orthorhombic SnLaTlCl6 [Pnma] by ML-r2SCAN+rVV10 → distance to the next conduction band 0.0 eV
monoclinic Hg13H14N2O4S2 [P2_1] by ML-r2SCAN+rVV10 → distance to the next conduction band 0.5 eV
orthorhombic AgAs2Pb12Se6Br19 [Pccn] by ML-r2SCAN+rVV10 → distance to the next conduction band 0.0 eV
Ga4Te3S3 [Imm2] by ML-r2SCAN+rVV10 → distance to the next conduction band 0.5 eV